{"compound": "niobium-germanium/zinc sulfide (001)", "method": "ML-r2SCAN", "interfacial energy [J m-2]": 0.39}